| formula | symmetry | system | theory | remark | result |
|---|---|---|---|---|---|
| Rb4HfO4 | R-3 | (14-50) surface | ML-DFT (r2SCAN) | - | ionization potential (IP) 2.96 eV |
| In$_2$Cs$_3$Sb$_3$ | Cmcm, #63 | - | ML-DFT (r2SCAN) | - | bulk modulus K 16.1 GPa |
| amorphous Hf81La10Ti9 oxide | - | - | ML-r²SCAN with HSE06's shift | a learned potential made the glass; this method failed a lab check | predicted optical band gap E$_g$ from the Tauc plot 4.51 eV |
| SiS$_2$ | P2$_1$/c, #14 | $\mathrm{Ga_{Si}}$ defect, at the defect's most favorable μ limit | ML-r²SCAN+rVV10 with HSE06 band edges | further charges may be stable | defect formation energy at mid-gap 0.33 eV |
| NdSe(100)/RuGe(100) | - | - | ML-r²SCAN+rVV10 | this method failed a lab check | W$_{sep}$ 2.22 J/m^2 |
| Sn | I4$_1$/amd, #141 | dilute solid solution of iron | ML-DFT (r2SCAN) | - | solution energy E$_{sol}$ (elemental solute reference) 1.41 eV |
| ZnAgSrBa | Amm2, #38 | (111) face | ML-RPBE | - | adsorption energy of CO calculated with the RPBE functional -0.63 eV |
| Lu$_2$SrO$_4$ | P$\bar{6}$, #174 | - | ML-r²SCAN+rVV10 | - | predicted band gap 3.66 eV |
| Bi$_3$Y$_4$La$_2$P$_2$Se | Pmm2, #25 | - | ML-r²SCAN+rVV10 | - | plasma energy ħω_p 2.64 eV |
| PtTi$_2$ZrN | P4/mmm, #123 | (102) face | an ML model of the study of adsorption in HSE06+D4 (starting from r²SCAN's structures) | - | ΔE_O* (HSE06+D4) -3.20 eV |
| glassy Ge$_{0.09}$Sb$_{0.07}$Se$_{0.84}$ | - | - | ML-r²SCAN+D3 | a learned potential made the glass | predicted gap without tail states 1.52 eV |
| glassy Ti$_{0.03}$Sb$_{0.11}$Te$_{0.8}$S$_{0.06}$ | - | - | ML-r²SCAN+rVV10 | a learned potential made the glass | energy of formation 0.04 eV/atom |
| Ho$_2$TeS$_2$ | R3, #146 | - | ML-DD-r²SCANH with spin-orbit coupling | 4f levels left out | predicted band gap 2.82 eV |
| Nd$_3$OS$_2$ | P$\bar{3}$m1, #164 | - | ML-DFT (r2SCAN) | - | ΔE$_f$ -2.48 eV/atom |
| Pb(001)/Al$_2$SiO$_5$(001) | - | - | ML-r²SCAN+rVV10 with HSE06 band edges | - | n-type SBH 3.33 eV |
| CuAl$_4$TeSe$_5$N | P$\bar{1}$, #2 | - | ML-r²SCAN and r²SCAN+rVV10 | - | ion-clamped dielectric constant 6.80 |
| Pt$_6$AlTi$_2$Hf$_3$ | F$\bar{4}$3m, #216 | - | ML-DFT (r2SCAN) | - | predicted band gap 0.00 eV |
| Ni$_2$Fe$_{70}$Cr$_3$Al$_5$ | C2, #5 | - | ML-DFT (r2SCAN) | - | predicted band gap 0.00 eV |
| In$_{0.625}$Ga$_{0.375}$As$_{0.6875}$P$_{0.3125}$/Hg$_{0.1875}$Zn$_{0.5625}$Cd$_{0.125}$Mg$_{0.125}$Se heterojunction (substrate: InP(001)) | - | - | ML-HSE06 + spin-orbit coupling | this method failed a lab check | valence band lineup (In$_{0.625}$Ga$_{0.375}$As$_{0.6875}$P$_{0.3125}$ measured from Hg$_{0.1875}$Zn$_{0.5625}$Cd$_{0.125}$Mg$_{0.125}$Se) 0.63 eV |
| Al$_2$Mn$_5$B$_2$ | Cmce, #64 | - | ML-DFT (r2SCAN) | - | ΔE$_f$ -0.24 eV/atom |
| Cu5Sn4Ge6As15 | Cmc21 | (110) surface | ML-DFT (r2SCAN) | - | WF 4.82 eV |
| W$_3$Bi$_{10}$Se$_2$O$_{22}$ | Pca2$_1$, #29 | calculated at 300 K | ML-DFT (r2SCAN) | - | isotopically pure lattice thermal conductivity 0.96 W/m·K |
| Y3Ti2N6 | C2/m | - | ML-hybrid DFT (HSE06) | - | predicted band gap 0.00 eV |
| CdGeAsP | I2$_1$2$_1$2$_1$, #24 | - | ML-DFT (r2SCAN) | - | κ$_L$ (avg., isotopically pure, 300 K, r2SCAN-BTE) 8.7 W/m·K |